compound	symmetry	theory	high-frequency dielectric constant
MgZn2Mo3S4O8	Pc	ML-r2SCAN and r2SCAN+rVV10	5.1
tetragonal Cd1 Ga2 Se4	I4̄	ML-r2SCAN and PBEsol+U	7.0
monoclinic As1 B2 Cs1 H6 Se2	C2/c	ML-r²SCAN	3.1
trigonal Mo2 S3 Te1	P3m1	ML-HSE	13